Na2KFeCl6 (Immm) by ML-r2SCAN+U+rVV10 → Debye temp. (from avg. phonon frequency) 290 K
Ta6Cr9Pt3N2O3 (P4/mmm) by ML-r²SCAN → volume dependence of the magnetic moment, ∂ln m/∂ln V 2.14
polar orthorhombic hafnia-type HfO2(110)–TiN(001) interface by ML-r2SCAN+rVV10 → interfacial distance 2.05 angstrom
ScTc (P3m1) by ML-r²SCAN (remark: probably metallic, and in good metals electrons carry most of the heat) → theoretical minimum κL 0.830 W/m-K
Ti2Au3Zn4Sb (P-4m2) by ML-r²SCAN → ratio of bulk modulus to shear modulus 3.73
InAg4Zn2 (P42/mnm) by ML-r²SCAN → largest intraband plasma frequency 6.79 eV
Ba4SbPAu6 (Fmm2) by ML-r²SCAN → solar absorptance αs (opaque) 56.3 %
Sr6Mo4Ru2S2O25 (P3) by ML-r2SCAN+U → average acoustic velocity 2.67 km/s
InNO3 (R3c) by ML-r²SCAN → ρ_calc 4.74 g/cm^3
Sr4Nb2O9 (P63/m), (10-10) face, from the bulk band edges by ML-HSE06 → conduction band minimum below the vacuum level -0.22 eV
ScTiSi4 (P4/mmm) by ML-r²SCAN → stiffness matrix element C33 231 GPa
Fe2SbAs (Pmmn) by ML-r²SCAN → density of states at the Fermi energy including spin-orbit interaction 0.507 per eV per atom
Pu3MgCu11Ir6 (P4/mmm) by ML-r²SCAN → ε2^inter(2 eV) 26.4
Pd4CuGe (C2/m) by ML-r²SCAN → resistivity–mean free path product along the worst axis 13.8 ×10⁻¹⁶ Ω m²
V15Cr (Cmmm) by ML-r²SCAN → ε2^inter(5 eV) 9.0
Sr14Ca10La3In2As4 (Amm2) by ML-r²SCAN → ε2^inter(0.5 eV) 42.2
CdMn2O3 (Cc) by ML-r²SCAN → R (below Eg) 0.161
EuSnS3 (P21/m) by ML-r2SCAN+rVV10 → longitudinal sound velocity 4.12 km/s
Al7CrO12 (R-3), at 300 K by ML-r²SCAN → median velocity of the phonons responsible for heat conduction 6.06 km/s
InSb2Te4 (C2/m) by ML-r²SCAN → average acoustic velocity 1.53 km/s
Sr3MnTe4 (Fdd2) by ML-r²SCAN → phonon contribution to the Helmholtz free energy (T = 100 K) 9.0 meV/atom
LiAlSi5 (Cmc21) by ML-r²SCAN → stiffness matrix element C13 35 GPa
Y2Ti5B4 (Fmmm) by ML-r²SCAN → ε2^inter(0.5 eV) 46
Y9O17 (P-1) by ML-r2SCAN+U → stiffness matrix element C13 92 GPa
Pt2NiGa (I4/mmm) by ML-r²SCAN → longitudinal sound velocity 4.53 km/s
CaY2Au2SF12 (R-3m) by ML-r2SCAN + spin-orbit coupling → conduction-band spin splitting Δc 0.0 meV
Y6Hf2Ag3H3Se16 (R-3m) by ML-r²SCAN → energy spacing of the two uppermost valence bands 0.004 eV
Sr5Ca3Te8 (R-3m) by ML-HSE06 → optical polarizability 82 Å³ per formula unit
Cu2ScGaO4 (P-3m1), manganese dopant on a scandium site (MnSc) by ML-HSE06 (remark: further charges may be stable) → (+/0) CTL below the CBM 1.89 eV
Nd(HCO2)(SO4)·H2O (P41) by ML-r2SCAN + spin-orbit coupling → conduction-band spin splitting Δc 1.1 meV
UNbC2 (R-3m) by ML-r²SCAN → ratio of bulk modulus to shear modulus 1.65
NiCdZn (Imma) by ML-r²SCAN → K 114 GPa